| Compound | Method | Hole barrier from the film into the substrate [eV] |
|---|---|---|
| beryllium oxide (10-10)/Sr$_3$As$_4$ (110) heterojunction | ML-r²SCAN+rVV10 with HSE06 band edges | -4.4 |
| cesium hexafluorogermanate (111)/Si$_3$Ge (112) [diamond structure (110)] heterojunction | ML-r²SCAN+rVV10 with HSE06 band edges | -5.2 |
| potassium chloride (100)/silica (001) [P4$_3$2$_1$2] heterojunction | ML-r²SCAN+rVV10 with HSE06 band edges | 1.4 |
| lithium hydride (100)/germanium (111) heterojunction, lattice match 3 | ML-r²SCAN+rVV10 with HSE06 band edges | -1.9 |
| lead selenide (100)/CaCd$_2$P$_2$ (0001) heterojunction | ML-r²SCAN+rVV10 with HSE06 band edges | -0.1 |
| F-43m GaAs(100) on Fd-3m Si(110), fit 3 | ML-r²SCAN+rVV10 with HSE06 band edges | 0.1 |
| cubic zinc sulfide (110)/arsenic telluride (001) heterojunction, lattice match 2 | ML-r²SCAN+rVV10 with HSE06 band edges | -1.3 |
| magnesium chloride (0001)/CaMg$_2$Sb$_2$ (0001) heterojunction, lattice match 2 | ML-r²SCAN+rVV10 with HSE06 band edges | -5.7 |
| barium hexafluorostannate (10-10)/Sr$_4$As$_2$O (001) heterojunction | ML-r²SCAN+rVV10 with HSE06 band edges | -6.6 |
| scandium phosphate (100)/bismuth oxyselenide (112) heterojunction, lattice match 3 | ML-r²SCAN+rVV10 with HSE06 band edges | -2.9 |
| CuRhO$_2$ (10-14)/barium telluride (100) heterojunction | ML-r²SCAN+rVV10 with HSE06 band edges | -0.3 |
| rhombohedral barium titanate (11-20)/zinc oxide (0001)A heterojunction, lattice match 2 | ML-r²SCAN+rVV10 with HSE06 band edges | -0.4 |
| lithium oxide (111)/lanthanum oxyorthosilicate (10-1) heterojunction | ML-r²SCAN+rVV10 with HSE06 band edges | 1.0 |
| orthorhombic strontium zirconate (010)/barium stannate (110) heterojunction | ML-r²SCAN+rVV10 with HSE06 band edges | 0.3 |
| tetragonal germanium dioxide (100)/phosphorus pentoxide (110) [P2$_1$2$_1$2$_1$] heterojunction | ML-r²SCAN+rVV10 with HSE06 band edges | 0.2 |
| C2/m Al2O3(100) on Fm-3m LiBr(110) | ML-r²SCAN+rVV10 with HSE06 band edges | -1.0 |